- CrCo3 (space group P63/mmc), (0001) slab: ML-BEEF-vdW, on RPBE's structures adsorption energy of HCOO by BEEF-vdW -1.7 eV
- Ir(100)/monolayer antimonene: ML-r²SCAN+rVV10 unrelaxed work of separation 2.5 J/m²
- Ga0.8125Al0.1875N–In0.125Al0.4375Ga0.4375N heterointerface on a (10−10) GaN substrate: ML-HSE06+SOC (remark: this method failed a lab check) electron barrier from the first layer into the second -0.1 eV
- In2O(AsO4) (space group P-1): ML-QSGW predicted band gap 4.4 eV
- MgBeTe2 (space group P-4m2), Li(Be): ML-HSE06 (remark: further charges may be stable) transition level above valence band (0/-1) 0.2 eV
- V3GaH2 (space group P42/mmc): ML-r²SCAN bulk modulus 164 GPa
- KSrNb2O6Cl (space group Immm): ML-r²SCAN static permittivity 29
- RhPS (space group Pca21): ML-r²SCAN+rVV10 mean electron mass 0.8 electron masses
- LiAu7Hf2 (space group I4/mmm), (112) slab: ML-r²SCAN surface energy 1.2 J/m²
- Bi2MnS4 (space group Fd-3m): ML-r²SCAN+rVV10 shear modulus 18 GPa
- a-Zr21.9Hf13.9La1.9O38N24.3: ML-r²SCAN (remark: a learned potential made the glass) static dielectric constant 27
- amorphous aluminum-arsenic-selenium (46 at.% Al, 15 at.% As and 39 at.% Se): ML-r²SCAN with HSE06's shift (remark: a learned potential made the glass; this method failed a lab check) predicted Tauc gap 2.3 eV
- Ga in Pt at 550 K: ML-r²SCAN free energy of segregation to grain boundaries -0.1 eV
- Mg4ZnCd12Se9S8 (space group P-1): ML-HSE06 with spin-orbit coupling where it matters, averaged at 300 K mean hole mass in HSE06 1.0 mₑ
- FrMgN (space group P4/nmm), N(i), in the growth regime where the defect forms most readily: ML-r²SCAN with HSE06 band edges (remark: further charges may be stable) formation energy with Fermi level in mid gap 2.1 eV
- Cmcm LaRh(010) on Pnma GeSe(100): ML-r²SCAN+rVV10 with HSE06 band edges (remark: this method failed a lab check) electron barrier 0.4 eV
- Fe5SiSn2Pt (space group P-1): ML-r²SCAN+rVV10 shear modulus 50 GPa
- AgZn3 (space group Pnma): ML-r²SCAN predicted band gap 0.0 eV
- MgTiAs2O8 (space group Cmm2), (221) slab: ML-r²SCAN ionization potential 7.8 eV
- Sc2GeSe5 (space group I-4): ML-HSE06 predicted band gap 1.5 eV
- VRh3 on ZnO(000-1): ML-r²SCAN with HSE06 band edges (remark: this method failed a lab check) electron barrier 0.1 eV
- amorphous Sn40Ga39Ge21 oxide: ML-r²SCAN+rVV10 (remark: a learned potential made the glass) density 5.7 g/cm³
- MoV2C (space group Cmcm): ML-r²SCAN energy of formation -0.4 eV per atom
- WPt12In3 (space group Pmn21): ML-r²SCAN plasma frequency 2.6 eV